A fitted model's guesses for known or invented materials (not first-principles results)

Formula, Space group, System, Method, Remark, Result
rhombohedral ZnGeO3(0001)/orthorhombic Cd2GeAs4(001) heterostructure, -, -, ML-r2SCAN+rVV10 with HSE06 band edges, -, barrier height for holes going from ZnGeO3 to Cd2GeAs4 -2.6 eV
Al5Mg7Sr, #55, -, ML-r2SCAN meta-GGA, -, estimated E_gap 0.0 eV
ZrMg3Ge2Te9, #187, -, ML-r2SCAN meta-GGA, -, estimated E_gap 0.0 eV
AuAl2 on Ga2AsP(001), -, -, ML-r2SCAN with HSE06 band edges, this method failed a lab check, electron barrier height 1.2 eV
Co3VB4, #176, "interchange of one B atom and one Co atom, charge: 0", ML-r2SCAN meta-GGA, -, total energy change on exchanging the positions of two nearby atoms 3.5 eV
HgCs6S4, #186, -, ML-HSE06 hybrid DFT, -, estimated E_gap 2.6 eV
Y2SrGe3O10, #11, "neutral missing Y atom (v_Y), yttrium chemical potential at its upper limit", ML-r2SCAN meta-GGA, -, formation enthalpy 15.1 eV
RuAl(110) in contact with rutile-structured MgF2(110), -, -, ML-r2SCAN+rVV10, this method failed a lab check, W_sep 0.6 J/m²
GaPtLi4O6, #5, -, ML-r2SCAN meta-GGA, -, estimated E_gap 0.0 eV
Mn3Al3Si4, Im-3m, -, ML-r2SCAN meta-GGA, without LO-TO splitting, highest Γ-point phonon frequency 468 cm-1
"GaSb/In0.125Al0.875As0.375Sb0.625 heterojunction, pseudomorphic on Al0.9375Ga0.0625Sb(001)", -, -, ML-HSE06 + SOC, this method failed a lab check, barrier height for electrons going from GaSb to In0.125Al0.875As0.375Sb0.625 0.3 eV
(011)-oriented K2BeSbS4H surface, #2, from the bulk band edges, ML-r2SCAN+rVV10, -, ionisation energy 5.1 eV